Properties predicted by machine learning for known or invented materials (not simulated directly):

We ran ML-r2SCAN+rVV10 on Th2B5H25C3S5N10 [Pnma] and found that its electron effective mass m* is 8.6 m_e. When amorphous silicon-arsenic-antimony-tellurium-selenium (6 at.% Si, 27 at.% As, 10 at.% Sb, 49 at.% Te and 8 at.% Se) is calculated with ML-r2SCAN+D3 (remark: a learned potential made the glass), the formation energy per atom (ΔE$_f$) is 0.05 eV per atom. We ran ML-r²SCAN on KLiLaNbO$_5$ [P4/nmm] and found that its static ε$_r$ is 16.2. When the KF (100)/cubic La$_2$O$_3$ (110) heterojunction is calculated with ML-r2SCAN+rVV10 with HSE06 band edges, the VBM of KF relative to La$_2$O$_3$ is -3.16 eV.